Machine-learning estimates, not calculations

## monoclinic Ga2O3, nearest-neighbor pair of F at an O site and an Ag_Ga substitution
ML-HSE06 results
remark: shallow levels aren't counted
0/-1 ionization level above the VBM: 1.57 eV

## monoclinic HfO2, sodium interstitial beside substitutional carbon on the oxygen sublattice
ML-HSE06 results
remark: shallow levels aren't counted
transition level for +7/+5 relative to the VBM: 1.81 eV

## 4H-SiC, nearest-neighbor pair of Zn at a C site and B substituting for Si
ML-HSE06 results
remark: shallow levels aren't counted
position of the -1/-2 level above the VBM: 2.04 eV

## alpha-Al2O3 [R-3c], antimony on the aluminum site beside indium in place of one aluminum atom
ML-HSE06 results
remark: shallow levels aren't counted
-2/-4 thermodynamic level (from VBM): 8 eV

## monoclinic ZrO2 [P21/c], Cl on O's site next to interstitial vanadium (V, which isn't a vacancy)
ML-estimated HSE06 results
remark: shallow levels aren't counted
(4+/3+) defect level above the top of the valence band: 2.19 eV

## α-quartz SiO2, nearest-neighbour configuration of Sr occupying one Si site and the Na interstitial
ML-HSE06 results
remark: shallow levels aren't counted
+1/0 level relative to the VBM: 1.64 eV